Estimates, from a fitted model

Each compound, then its ML-estimated bulk modulus K [GPa]
Ga0.89Fe1.11O3 = 200
NbW2 = 280
Co2WH2O5 = 110
EuAgGe0.78Sn0.22 = 59
YCu3B [No. 99] = 120
strontium hexafluorogermanate (SrGeF6) = 30
IrPbO3 = 180
TiWO4 = 220
Ba2.96Ca0.04MoNbO8.5 = 71
YC4 = 120
Cu1.83Zn0.17O = 110
Rb3Er2I9 = 12
Ca3Rh2(SiO4)3 = 160
Sc2Sn2PdS8 = 53
PbAl2Ti2O8 = 80
Zr4O3 = 190
RuCr2O4 = 190
W4N3 = 400